1. CsRb2MgCl5 (space group I4/mcm, no. 140): ML-r2SCAN+U+rVV10 hole mass (along c) 6.6 m_e
2. Tl4Mo2OCl10 (space group Pbca): ML-r2SCAN+rVV10 hole mass (along c) 5.7 m_e
3. KHfTe2F (space group Amm2, no. 38): ML-r2SCAN+rVV10 hole mass (along c) 1.78 m_e
4. NaKSe (space group Pnma, no. 62): ML-r2SCAN+rVV10 hole mass (along c) 2.85 m_e
5. Hf4MgZnGe4O18 (space group C2/c, no. 15): ML-r2SCAN+U hole mass (along c) 4.5 m_e
6. Zn3Cu2Si6NiO18 (space group P-1, no. 2): ML-r2SCAN+U hole mass (along c) 7.6 m_e
7. RaBPO5 (space group P3221, no. 154): ML-r2SCAN meta-GGA hole mass (along c) 0.95 m_e
8. Na(NH3)2NH2 (space group C2221): ML-r2SCAN+rVV10 hole mass (along c) 7.0 m_e
9. CeThW2O10 (space group C2/c): ML-r2SCAN meta-GGA hole mass (along c) 2.95 m_e
10. K2TaF7 (space group C2/c, no. 15): ML-r2SCAN meta-GGA hole mass (along c) 15.8 m_e
11. HfGe3O8 (space group P32, no. 145): ML-r2SCAN meta-GGA hole mass (along c) 8.4 m_e
12. ZrPa2O7 (space group Pnnm, no. 58): ML-r2SCAN meta-GGA hole mass (along c) 2.02 m_e
13. Cs2O (space group R3): ML-r2SCAN+rVV10 hole mass (along c) 3.9 m_e
14. GaSI (space group Pmn21): ML-r2SCAN+rVV10 hole mass (along c) 2.00 m_e
15. CdSe (space group Pmmn): ML-r2SCAN+rVV10 hole mass (along c) 1.22 m_e
16. Na3Cd2Br2Cl5 (space group I4/mmm, no. 139): ML-r2SCAN+rVV10 hole mass (along c) 10.7 m_e
17. Cs2TlF3 (space group P21, no. 4): ML-r2SCAN meta-GGA hole mass (along c) 2.68 m_e
18. MgRu3Si4 (space group P-1, no. 2): ML-r2SCAN meta-GGA hole mass (along c) 0.41 m_e
19. Ca2ZnH4 (space group Pnma, no. 62): ML-r2SCAN meta-GGA hole mass (along c) 1.46 m_e
20. Rb5FeO2(CO3) (space group Pmm2, no. 25): ML-r2SCAN meta-GGA hole mass (along c) 27.7 m_e
21. CsLiMgH4 (space group P63, no. 173): ML-r2SCAN meta-GGA hole mass (along c) 1.75 m_e
22. La2Si6BiO18 (space group P21/c, no. 14): ML-r2SCAN meta-GGA hole mass (along c) 6.7 m_e
23. RbCoMn2O6 (space group P-31m, no. 162): ML-r2SCAN+U hole mass (along c) 10.3 m_e
24. YKOS (space group R-3m, no. 166): ML-r2SCAN meta-GGA hole mass (along c) 7.1 m_e